Q: What does ML-r2SCAN+rVV10 with HSE06 band edges give for a Sb vacancy defect in CeSb3S6 (R-3m, #166) (defect formation energy minimized over growth conditions) (remark: further charges may be stable)?
A: The formation energy for EF in the middle of the band gap is 0.4 eV.

Q: What does ML-r2SCAN+rVV10 with HSE06 band edges give for interstitial Te in NdCuTe2 (P21/c) (in the growth that favours it most) (remark: further charges may be stable)?
A: The formation energy for EF in the middle of the band gap is 2.2 eV.